Task: estimate the ML-r²SCAN+rVV10 with HSE06 band edges result for cubic Ag2O(100) on a hexagonal WSe2(0001) substrate.
Answer: valence offset (film less substrate) 0.0 eV

Task: estimate the ML-r²SCAN+U+rVV10 result for K6BrCl5 in C2/m, no. 12.
Answer: mean electron mass 0.4 m_e

Task: estimate the ML-DFT (r2SCAN) result for Ca3Ni4Zn4 in I-43m.
Answer: plasma frequency 3.1 eV

Task: estimate the ML-DFT (r2SCAN) result for KVWO6 in Cc.
Answer: electronic permittivity by r2SCAN 4.6